Neural-network predictions (not first-principles results)

At the ML-r²SCAN level, La2Rh4Ga3 in Cmce shows an ε″(633 nm) of 22.
At the ML-r²SCAN level, TiNiSi in I4/mmm shows an ε″(633 nm) of 21.
According to ML-r²SCAN, Cr2Pd2Pt in P4/mmm has an ε″(633 nm) of 20.
According to ML-r²SCAN+rVV10, Ba6PtAs in C2/m has an ε″(633 nm) of 7.